Estimates, from a fitted model

Columns: ML-estimated total thermal conductivity [W/(cm K)]; ML-estimated Debye temperature θ_D [K]
SnS2O6 (space group C2/m) 0.0312 245
CsBiTe2 0.0057 145
Gd₂.₉₄Pb₀.₀₆Fe₅O₁₂ 0.0427 490
BeSb 0.148 361
AgLi₉Se₅ 0.0197 326
YSc₃O₆ 0.069 627
CuH₄Br₂O₂ 0.0213 223
LiY₀.₁₉Lu₀.₈₁F₄ 0.0382 368
Cs₂LiBiCl₆ 0.00393 170
NaAlGe₀.₅Si₂.₅O₈ 0.0217 543
MgGa₂SiS₆ 0.0158 320
Al₀.₀₅In₀.₉₅Te₀.₉₉ 0.0078 162
Tm1.6Lu0.4ZnS4 0.0238 272
Tl₂ZnSiSe₄ 0.0050 161
CdGa₄Cu₂Sb₂Se₁₂ 0.0085 209
Ti₀.₉₅P₀.₀₅Mn₂O₄ 0.0307 506